{"formula": "Na2Y8Al3Cu6Ge", "sg": "P3m1", "xc": "ML-r2SCAN", "max. plasma freq. [eV]": 2.4}
{"formula": "intermetallic Ru2Rh", "sg": "P-3m1", "xc": "ML-r2SCAN", "max. plasma freq. [eV]": 8.7}
{"formula": "intermetallic Sr8Ru2Zn", "sg": "C2/m", "xc": "ML-r2SCAN", "max. plasma freq. [eV]": 2.1}
{"formula": "Hf4Mn3Cu", "sg": "Pmmm", "xc": "ML-r2SCAN", "max. plasma freq. [eV]": 4.9}
{"formula": "calcium lanthanum indium germanide Ca4La3In2Ge3", "sg": "P4mm", "xc": "ML-r2SCAN", "max. plasma freq. [eV]": 2.4}
{"formula": "BaNi2Rh", "sg": "Pmmn", "xc": "ML-r2SCAN", "max. plasma freq. [eV]": 3.1}
{"formula": "intermetallic HfTiSc5", "sg": "P4/mmm", "xc": "ML-r2SCAN", "max. plasma freq. [eV]": 2.3}
{"formula": "NaNd2Si2", "sg": "P4/mbm", "xc": "ML-r2SCAN", "max. plasma freq. [eV]": 2.5}
{"formula": "Sr3LaMg4O12", "sg": "P-42m", "xc": "ML-r2SCAN+U", "max. plasma freq. [eV]": 1.3}
{"formula": "intermetallic Ca6Ru5Mg", "sg": "Immm", "xc": "ML-r2SCAN", "max. plasma freq. [eV]": 4.5}
{"formula": "scandium zinc germanide ScZn2Ge", "sg": "P63/mmc", "xc": "ML-r2SCAN", "max. plasma freq. [eV]": 4.8}
{"formula": "Sc6FeRh5", "sg": "Immm", "xc": "ML-r2SCAN", "max. plasma freq. [eV]": 3.8}